{"compound": "(114)-oriented tetragonal CuIn3Ca2Te2 surface", "space_group": "P-4m2", "method": "ML-r²SCAN", "DFT-r2SCAN CH3 adsorption energy [eV]": 0.60}
{"compound": "Sr-terminated SrHfO3(010)–Cd(0001) interface", "method": "ML-r2SCAN+rVV10 with HSE06 band edges", "Schottky barrier height for electrons [eV]": 2.66}